Estimated by a model fitted to DFT

Ge in Fd-3m, Na migration by the vacancy mechanism, diamond-cubic, on Ge's site, paired with a vacancy of Ge, charge -2
functional: ML-predicted DFT-r2SCAN
migration barrier: 1.79 eV